Surrogate-model predictions

estimated HSE06 gives a vacancy left by a missing Ga atom with a vacancy on the Ga sublattice as its nearest neighbour in wurtzite GaN (remark: shallow levels aren't counted) a transition level below conduction band (-1/-2) of 1.5 eV.